Estimated by a model fitted to DFT

- defect chalcopyrite ZnIn₂Te₄(100) with a rhombohedral NaScO₂(101̄4) overlayer: ML-estimated r2SCAN+rVV10 interfacial work of separation 0.24 J/m^2
- fcc Pd(100) with a cubic HfN(100) overlayer: ML-estimated r2SCAN+rVV10 interfacial work of separation 4.11 J/m^2
- cubic CsPbCl₃(110) with an AlB2-type YbSi₂(101̄1) overlayer: ML-estimated r2SCAN+rVV10 (remark: this method failed a lab check: work of separation) interfacial work of separation 0.46 J/m^2
- rhombohedral ZnTiO₃(0001) with a CsCl-type NdZn(110) overlayer: ML-estimated r2SCAN+rVV10 (remark: this method failed a lab check: work of separation) interfacial work of separation 1.89 J/m^2